Machine-learning estimates, not calculations

W (110) (Im3̄m) deposited on rhombohedral RbNdSe₂ (101̄1); surrogate r2SCAN+rVV10 (remark: this method failed a lab check: work of separation); ideal work of separation (W_sep) 1.19 J/m^2
tetragonal AgGaTe₂ (101) deposited on cubic KBr (110); surrogate r2SCAN+rVV10; ideal work of separation (W_sep) 0.24 J/m^2
cubic AuZn (111) deposited on cubic KF (100); surrogate r2SCAN+rVV10 (remark: this method failed a lab check: work of separation); ideal work of separation (W_sep) 0.52 J/m^2
tetragonal CoPt (001) deposited on orthorhombic VB (010); surrogate r2SCAN+rVV10; ideal work of separation (W_sep) 5.76 J/m^2
Pbcn V2C(010) on P-3c1 Mg4Nb2O9(0001); surrogate r2SCAN+rVV10 (remark: this method failed a lab check: work of separation); ideal work of separation (W_sep) 1.9 J/m^2
tetragonal Ti₅Te₄ (110) deposited on tetragonal AgAlTe₂ (110); surrogate r2SCAN+rVV10 (remark: this method failed a lab check: work of separation); ideal work of separation (W_sep) 0.38 J/m^2
orthorhombic ZrSi₂ (021) deposited on cubic BN (110); surrogate r2SCAN+rVV10 (remark: this method failed a lab check: work of separation); ideal work of separation (W_sep) 1.13 J/m^2
caesium chloride-type RuSi (110) covered by Be (0001); surrogate r2SCAN+rVV10 (remark: this method has passed no lab check, and failed one on pairs that react); separation work 3.18 J/m^2